Properties predicted by machine learning for known or invented materials (not calculations)

Task: estimate the ML-r2SCAN+rVV10 with HSE06 band edges result for Pb2ZrTiO6 (110) (I4mm) [perovskite (100)]/BiVO4 (010) (C2/c).
Answer: conduction band offset of Pb2ZrTiO6 with respect to BiVO4 1.22 eV

Task: estimate the ML-r2SCAN+rVV10 with HSE06 band edges result for Pbca PdS2(001) on Pnma SrHfO3(001).
Answer: conduction band offset of PdS2 with respect to SrHfO3 -3.10 eV

Task: estimate the ML-r2SCAN+rVV10 with HSE06 band edges result for Fm-3m GeTe(111) on F-43m AlAs(111)A.
Answer: conduction band offset of GeTe with respect to AlAs -0.74 eV

Q: What does ML-r2SCAN+rVV10 with HSE06 band edges give for DyNiSb (100) (F-43m)/Ba4Ta2O9 (0001) (P6_3/m) (remark: 4f levels left out)?
A: The conduction band offset of DyNiSb with respect to Ba4Ta2O9 is -1.31 eV.